Estimates, from a fitted model

ML-estimated Debye temperature [K]:
Bi2Eu3 161
V17S15 480
MoTa2Ti 293
Ce4MnRe6Ge11 284
O2Pd3Ge 239
CoMg3As 373
OsCdTb4 196
Mn2.15Ir5B1.97C0.03 (P4/mbm, #127) 295